Estimated by a model fitted to DFT

TbZn (111) on top of ZrRu (100); ML-estimated r²SCAN+rVV10; work of separation: 4 J m⁻²